Rough figures, taken from calculations and perturbed at random

compound & space group & case & theory & remark & result \\
\hline
In0.5Ga0.5As, with In and Ga in alternate (001) planes (the real alloy is mostly random) & - & Be on Ga's site next to Si on In's site & approximate HSE06 & - & neutral-state association energy 0.75 eV \\
zinc-blende CdTe & F-43m & complex of indium substituting for cadmium and a missing tellurium atom & approximate HSE06 & - & +3/+1 thermodynamic level (from VBM) 0.75 eV \\
α-Al2O3 & - & complex of Zr occupying one Al site and interstitial H at nearest-neighbour separation & approximate HSE06 & - & thermodynamic charge transition level (-1/-2) from the valence band 7.73 eV \\
SiC & F-43m & -1 state of the Cl interstitial, 3C & approximate r2SCAN & At the lowest form or the saddle a carrier is only weakly bound, and spreads over much of the supercell & migration enthalpy (in all three dimensions) 1.16 eV \\
α-quartz SiO2 & - & complex of Al replacing a Si atom and an Al_Si substitution & approximate HSE06 & - & binding energy for E_F pinned at the valence band's top 0.08 eV \\
β-Ga2O3 & C2/m & Li at a Ga site next to Zr substituting for Ga & approximate HSE06 & - & charge-conserving binding energy for Li_Ga(-1) + Zr_Ga(+1) → Li_Ga–Zr_Ga(0) 0.84 eV \\
HfZrO4 & Pc & La at a site normally held by Hf with W occupying one Hf site as its nearest neighbour, an ordered alloy & approximate HSE06 & some electrons of La_Hf–W_Hf(-4) may be the host's own; some electrons of La_Hf–W_Hf(-5) may be the host's own; La_Hf–W_Hf(-5) may not be converged & ε(-4/-5) − E_V 5.51 eV \\
diamond & - & Al in place of one C atom & approximate HSE06 & - & thermodynamic charge transition level (+1/0) from the valence band -0.01 eV \\